Surrogate-model predictions

Calculations on vanadium in an interstitial position adjacent to substitutional La on the Hf site in monoclinic hafnium oxide with ML-estimated hybrid DFT (HSE06) yield an E$_{bind}$ for E$_F$ = E$_v$ + E$_g$/2 (energy released on pairing) of 0.77 eV. Calculations on Ti on Al's site next to interstitial Cl in wurtzite AlN [P63mc] with ML-hybrid DFT (HSE06) yield an E$_{bind}$ for $\mathrm{Ti_{Al}}^{•}$ + $\mathrm{Cl_{i}}^{×}$ -> ($\mathrm{Ti_{Al}}$-$\mathrm{Cl_{i}}$)$^{•}$ (energy released on pairing) of 0.73 eV. Calculations on substitutional Se on the O site adjacent to substitutional Hf on the Ga site (SeO–HfGa) in beta-gallium oxide with ML-predicted hybrid DFT (HSE06) yield an E$_{bind}$ for $\mathrm{Hf_{Ga}}^{•}$ + $\mathrm{Se_{O}}^{••••}$ -> ($\mathrm{Hf_{Ga}}$-$\mathrm{Se_{O}}$)$^{•••••}$ (energy released on pairing) of -1.45 eV. Calculations on Ti on Zr's site next to interstitial N in monoclinic ZrO2 [P21/c] with ML-hybrid DFT (HSE06) yield an E$_{bind}$ for neutral pair from neutral constituents (energy released on pairing) of 0.35 eV. With ML-estimated hybrid DFT (HSE06), we obtain for substitutional Cu on the Ge site adjacent to substitutional Ca on the Ge site (CuGe–CaGe) in rutile germanium dioxide an E$_{bind}$ for $\mathrm{Ca_{Ge}}^{×}$ + $\mathrm{Cu_{Ge}}^{×}$ -> ($\mathrm{Ca_{Ge}}$-$\mathrm{Cu_{Ge}}$)$^{×}$ (energy released on pairing) of 1.44 eV. With surrogate hybrid DFT (HSE06), we obtain for Mg on Ga's site next to interstitial Fe in wurtzite GaN [P63mc] an E$_{bind}$ for $\mathrm{Mg_{Ga}}$′ + $\mathrm{Fe_{i}}^{••}$ -> ($\mathrm{Mg_{Ga}}$-$\mathrm{Fe_{i}}$)$^{•}$ (energy released on pairing) of 1.46 eV. Calculations on a vacant Si site adjacent to substitutional Cl on the Si site (VSi–ClSi) in 4H-silicon carbide with surrogate hybrid DFT (HSE06) yield an E$_{bind}$ for $\mathrm{Cl_{Si}}^{×}$ + $\mathrm{Va_{Si}}$′′ -> ($\mathrm{Cl_{Si}}$-$\mathrm{Va_{Si}}$)′′ (energy released on pairing) of 2.48 eV. With ML-predicted hybrid DFT (HSE06), we obtain for a vacant Al site adjacent to substitutional Fe on the Al site (VAl–FeAl) in corundum (alumina) an E$_{bind}$ for neutral pair from neutral constituents (energy released on pairing) of 1.02 eV.